| compound | space group | theory | maximum squared thickness-shear coupling factor [%] |
|---|---|---|---|
| AgGaAl4Se8 | P-42m | ML-r2SCAN | 0.8 |
| BeMnSe$_2$ | I$\bar{4}$2d | ML-r2SCAN | 0.2 |
| IrAsO | Pca2$_1$ | ML-r2SCAN | 0.5 |
| Na$_2$BaSiO$_4$ | P6$_3$cm | ML-r2SCAN | 11.7 |